Rough figures, taken from calculations and perturbed at random

Q: What does approximate HSE06 give for H(i)-C(Al) in corundum (alumina) (remark: C_Al–H_i(-2) has rearranged away from the named sites)?
A: The transition level above valence band (0/-2) is 6.37 eV.

Task: estimate the approximate HSE06 result for v(Al)-B(Al) in aluminum nitride (remark: B_Al–v_Al can rearrange into a lower defect; v_Al can rearrange into a lower defect).
Answer: binding energy (positive if they attract) (B_Al(0) + v_Al(+1) → B_Al–v_Al(+1)) 0.75 eV

Q: What does approximate HSE06 give for v(Zn)-v(Se) in zinc selenide (remark: the host may rearrange around v_Se–v_Zn(+2))?
A: The transition level below conduction band (+2/+1) is 2.87 eV.

Task: estimate the approximate HSE06 result for C(i)-Sc(Si) in 4H-silicon carbide (remark: Sc_Si–C_i(+3) can rearrange into a lower defect; Sc_Si–C_i(+3) may not be converged).
Answer: binding energy (positive if they attract) (Sc_Si(0) + C_i(+2) + h⁺ → Sc_Si–C_i(+3)) 1.43 eV

Q: What does approximate HSE06 give for migration of the Ga(Mg)–v(Mg) pair in magnesium oxide (singly negative)?
A: The migration barrier (in all three dimensions) is 2.35 eV.

Task: estimate the approximate HSE06 result for Fe(Ga)-Be(Ga) in monoclinic gallium oxide.
Answer: binding energy (positive if they attract) (Be_Ga(0) + Fe_Ga(0) → Be_Ga–Fe_Ga(0)) 0.56 eV

Q: What does approximate HSE06 give for v(O)-N(O) in monoclinic zirconia?
A: The binding energy (positive if they attract) (N_O(-1) + v_O(+1) → N_O–v_O(0)) is 0.04 eV.

Task: estimate the approximate HSE06 result for v(Ga)-Sn(Ga) in gallium arsenide (remark: Sn_Ga–v_Ga can rearrange into a lower defect; v_Ga can rearrange into a lower defect).
Answer: binding energy (positive if they attract) (between neutral defects) 1.11 eV

Q: What does approximate HSE06 give for H(i) in cubic boron nitride?
A: The transition level above valence band (0/-1) is 3.85 eV.

Q: What does approximate HSE06 give for H(i)-Nb(Ti) in rutile titanium dioxide (P4_2/mnm) (remark: sensitive to the host's soft mode)?
A: The binding energy (positive if they attract) (between neutral defects) is 0.4 eV.

Q: What does approximate HSE06 give for v(O)-v(Ga) in IGZO (P2/m) (ordered alloy phase) (remark: v_Ga can rearrange into a lower defect)?
A: The binding energy (positive if they attract) (v_Ga(-3) + v_O(+2) → v_Ga–v_O(-1)) is 2.75 eV.

Task: estimate the approximate HSE06 result for Ga on Si's site next to a vacancy of Si in diamond cubic Si (Fd-3m) (remark: at or just beyond a band edge in HSE06).
Answer: transition level above valence band (-1/-2) 1.45 eV